Surrogate-model predictions

[surrogate HSE06] sinoite (Si2N2O), one H atom in an interstitial position and Zr at a site normally held by Si on neighbouring sites (remark: shallow levels aren't counted): E(-1/-3) − E_VBM = 6.52 eV
[ML-predicted HSE06] rhombohedral perovskite LaAlO3, Be_Al-Hf_La complex (remark: shallow levels aren't counted): transition level above valence band (+2/+1) = 0.49 eV
[ML-predicted HSE06] Hf0.5Zr0.5O2 in hafnia's polar orthorhombic form, with Hf and Zr in alternate (001) planes, boron substituting for zirconium next to an extra, interstitial nitrogen atom (remark: shallow levels aren't counted): +1/0 level, VBM-referenced = 2.62 eV
[ML-estimated HSE06] monoclinic ZrO2, Sb on Zr's site next to interstitial Li: binding energy (positive if they attract) (Fermi level at the conduction band's bottom) = 0.17 eV
[surrogate HSE06] In0.5Ga0.5As, with In and Ga in alternate (001) planes (the real alloy is mostly random), Be_i-Cu_i pair: binding energy with the Fermi level at mid-gap = -0.51 eV
[estimated HSE06] zircon, ZrSiO4, missing O atom next to an extra, interstitial K atom (remark: shallow levels aren't counted): 0/-1 level relative to the VBM = 5.47 eV
[estimated HSE06] beta-Ga2O3 (space group C2/m), complex of a Ga atom at an interstitial site and interstitial O: binding energy of the pair in charge state +3 = 0.46 eV
[ML-predicted HSE06] zinc-blende ZnSe, C at a Se site next to substitutional Mn on the Zn sublattice: complex binding energy for total charge 0 = 0.8 eV
[ML-HSE06] bixbyite Y2O3, N-on-O substitution adjacent to Be occupying one Y site: binding energy for all-neutral constituents = 1.82 eV
[surrogate HSE06] bulk 2H-WS2, Si on S's site next to interstitial N: charge-neutral pair binding energy = 1.61 eV
[estimated HSE06] bulk 2H-MoS2, B on Mo's site next to Ta on Mo's site (remark: shallow levels aren't counted): E(-1/-2) − E_VBM = 0.68 eV
[ML-predicted HSE06] diamond cubic Si, complex formed by the O interstitial and the vanadium interstitial: binding energy for E_F at midgap (positive means attraction) = 0.79 eV